According to ML-r2SCAN meta-GGA, Sc₃ZrNi₂ in Pmc2₁, orthorhombic has a mean sound speed of 2.72 km/s.
According to ML-r²SCAN+rVV10, SiIr₄Te₇ in P3̄m1, trigonal has a mean sound speed of 2.22 km/s.
According to ML-r2SCAN meta-GGA, Ta₄Nb₇ in P1̄, triclinic has a mean sound speed of 2.19 km/s.
At the ML-r²SCAN+rVV10 level, AsPd₁₀Pt₃Se₂₈ in P3̄m1, trigonal shows a mean sound speed of 2.05 km/s.
At the ML-r2SCAN meta-GGA level, TiNb₁₄Al in P4/mmm, tetragonal shows a mean sound speed of 2.30 km/s.
According to ML-r2SCAN meta-GGA, Ca₂Co₄InSb₃ in P4̄m2, tetragonal has a mean sound speed of 2.60 km/s.
At the ML-r2SCAN meta-GGA level, Os₅Si₃ in P6₃/mcm, hexagonal shows a mean sound speed of 3.20 km/s.
At the ML-r2SCAN meta-GGA level, Y₂TmFe₇Si₂Pd₆ in R3̄m, rhombohedral shows a mean sound speed of 2.75 km/s.